Q: What does ML-r²SCAN+U give for TiTaVO6 (Pc) (remark: without LO-TO splitting)?
A: The maximum zone-center phonon frequency (no LO-TO splitting) is 832 1/cm.